Surrogate-model predictions

Within surrogate r2SCAN+rVV10, hexagonal ZnS(10-10) covered by Cu3PSe4(010) is found to have an ideal work of separation of 0.54 J/m2.